Surrogate-model predictions

Formula; Method; Remark; Work of interfacial separation per unit area [J/m^2]
Sr (111) in contact with LiGaO₂ (010); surrogate r2SCAN+rVV10; this method failed a lab check: a work of adhesion's change between two substrates; 2.02
Ni (001) in contact with N-terminated Ti₃AlN (111); surrogate r2SCAN+rVV10; this method has passed no lab check, and failed one on pairs that react; 4.06